Estimated by a model fitted to DFT

formula	method	remark	result
Re(0001) on BeO(10−10) (wurtzite structure)	ML-estimated r²SCAN+rVV10	this method failed a lab check: a work of adhesion's change between two substrates	interface separation energy 0.89 J m-2
P6_3/mmc Hf3Al3C5(0001)/I4/mcm BaTe2(100) interface	ML-estimated r²SCAN+rVV10	this method failed a lab check: work of separation	work of separation per unit area 1.96 J m-2
Cmc2_1 MoP2(111)/Fdd2 Au2O3(100) interface	ML-estimated r²SCAN+rVV10	this method failed a lab check: work of separation	work of separation per unit area 2.68 J m-2
Pm-3m FeNi3(100)/F-43m YNiSb(110) interface	ML-estimated r²SCAN+rVV10	this method failed a lab check: work of separation	work of separation per unit area 3.14 J m-2
R-3m GeSb2Te4(0001)/P2_12_12_1 BaGeO3(001) interface	ML-estimated r²SCAN+rVV10	-	work of separation per unit area 0.28 J m-2
R-3m Ba2NF(10-14) on Fm-3m LiH(100)	ML-estimated r²SCAN+rVV10	-	work of separation per unit area 0.49 J m-2
Pmmn Cu3Al(001)/P6/mmm BaAg5(0001) interface	ML-estimated r²SCAN+rVV10	-	work of separation per unit area 2.21 J m-2
P6_3/mcm Sc5Ge3(10-10)/Im-3m Mo(111) interface	ML-estimated r²SCAN+rVV10	-	work of separation per unit area 3.63 J m-2
Im-3m Fe(110)/R-3m CaGa2As2(11-20) interface	ML-estimated r²SCAN+rVV10	this method failed a lab check: work of separation	work of separation per unit area 2.4 J m-2
Im-3m Nb(110)/Pbca ZnAs(010) interface	ML-estimated r²SCAN+rVV10	this method failed a lab check: work of separation	work of separation per unit area 2.53 J m-2
Pnma Ni2Si(001)/Fm-3m Ag(110) interface	ML-estimated r²SCAN+rVV10	-	work of separation per unit area 2.58 J m-2
Au(001) on Sn-ended CaSnO3(010) (orthorhombic perovskite structure)	ML-estimated r²SCAN+rVV10	this method failed a lab check: a work of adhesion's change between two substrates	interface separation energy 1.17 J m-2
P6422 TaSi2(10-10) on Fm-3m Ni(111)	ML-estimated r²SCAN+rVV10	-	work of separation per unit area 4.22 J m-2
Fm-3m Co2MnSi(111)/Pm-3m VIr3(111) interface	ML-estimated r²SCAN+rVV10	-	work of separation per unit area 4.51 J m-2
P-6m2 LiPd(0001)/P6_3mc Ru7B3(0001) interface	ML-estimated r²SCAN+rVV10	-	work of separation per unit area 3.33 J m-2
P-3m1 Ta2C(01-11)/Pm-3m NdCd(110) interface	ML-estimated r²SCAN+rVV10	-	work of separation per unit area 2.55 J m-2
Cmcm CaAg(010)/F-43m NdPdBi(110) interface	ML-estimated r²SCAN+rVV10	this method failed a lab check: work of separation	work of separation per unit area 1.37 J m-2
P4/mmm MnPd(110)/Pm-3m TiIr3(110) interface	ML-estimated r²SCAN+rVV10	-	work of separation per unit area 4.23 J m-2
P-3m1 PtTe2(0001) on Pnma ZrGe(001)	ML-estimated r²SCAN+rVV10	-	work of separation per unit area 1.3 J m-2
P-3m1 TiSe2(0001)/Pnma TlF3(010) interface	ML-estimated r²SCAN+rVV10	this method failed a lab check: work of separation	work of separation per unit area 0.42 J m-2
Cmcm DyCl3(021)/P2_1/m PbTi3O7(001) interface	ML-estimated r²SCAN+rVV10	-	work of separation per unit area 0.31 J m-2
P6/mmm ZrB2(10-11)/C2/m Ga2O3(100) interface	ML-estimated r²SCAN+rVV10	this method failed a lab check: work of separation	work of separation per unit area 1.16 J m-2
P-3m1 Ba5Ta4O15(0001)/P-3m1 MgBe2N2(0001) interface	ML-estimated r²SCAN+rVV10	-	work of separation per unit area 0.87 J m-2
I4/mmm TiAl3(001)/I4_1/a SrZnF4(101) interface	ML-estimated r²SCAN+rVV10	this method failed a lab check: work of separation	work of separation per unit area 1.54 J m-2
Fm-3m DyH2(111) on Pm-3m CuAu3(111)	ML-estimated r²SCAN+rVV10	-	work of separation per unit area 2.34 J m-2
Pnma Ca2SiO4(010)/R-3m RbHoS2(10-14) interface	ML-estimated r²SCAN+rVV10	-	work of separation per unit area 0.86 J m-2
P4/mmm FePt(001)/R-3m MoB2(01-12) interface	ML-estimated r²SCAN+rVV10	-	work of separation per unit area 4.16 J m-2
P6/mmm NbAu2(10-11) on I4/mmm Pa(110)	ML-estimated r²SCAN+rVV10	-	work of separation per unit area 3.74 J m-2
Im-3m Cr(110)/I4/mmm Bi2O2Te(103) interface	ML-estimated r²SCAN+rVV10	this method failed a lab check: work of separation	work of separation per unit area 2.5 J m-2
P-31c Ti6O(0001)/Fd-3m YRh2(111) interface	ML-estimated r²SCAN+rVV10	-	work of separation per unit area 3.85 J m-2
Rh(111) on MoSi2(110) (molybdenum disilicide structure)	ML-estimated r²SCAN+rVV10	this method has passed no lab check, and failed one on pairs that react	interface separation energy 4.76 J m-2
Fm-3m Pt(100) on P63mc BeO(0001)B	ML-estimated r²SCAN+rVV10	this method failed a lab check: work of separation	work of separation per unit area 1.19 J m-2